{"compound": "amorphous Ge32Te35Se33", "method": "ML-r2SCAN+rVV10", "remark": "a learned potential made the glass", "modulus of elasticity in tension [GPa]": 19.2}